Values estimated by a neural network for possibly hypothetical materials (not calculations)

At the ML-r2SCAN+U level, the (021) surface of Y2CuHfO6 in C2/m (from the bulk band edges) shows an IP of 6.00 eV.
According to ML-r²SCAN, an amorphous SiO$_{2}$–HfO$_{2}$ dielectric stack incorporating a layer of Tl–Y–O with cation fractions of 75% Tl and 25% Y (remark: a learned potential made the glass; this method failed a lab check; the HfO2 is largely crystalline) has a threshold voltage shift ΔV$_{th}$ of -1.024 V.
According to ML-r²SCAN, the Ni host with In solute at T = 500 K has a ΔG$_{seg}$ (bulk → GB) of -0.74 eV.
At the ML-r2SCAN+rVV10 level, amorphous Zr54Cu20Hf19Nb7 oxide (remark: a learned potential made the glass) shows a Young modulus of 128 GPa.